According to ML-r2SCAN+rVV10, non-crystalline Y–Al–O (32 at.% Y, 8 at.% Al and 60 at.% O) (remark: a learned potential made the glass) has a per-atom formation energy of -3.72 eV atom⁻¹.

At the ML-DFT-r2SCAN level, non-crystalline Si–Hf–O (28.7 at.% Si, 4.7 at.% Hf and 66.7 at.% O) (remark: a learned potential made the glass) shows a static relative permittivity ε_r of 4.78.

At the ML-r2SCAN+rVV10 level, amorphous Fe70Si30 oxide (remark: a learned potential made the glass) shows a per-atom formation energy of -2.40 eV atom⁻¹.

At the ML-DFT-r2SCAN level, non-crystalline FeCoB (atomic ratio Fe:Co:B = 30:16:54) (remark: a learned potential made the glass) shows a per-atom formation energy of -0.01 eV atom⁻¹.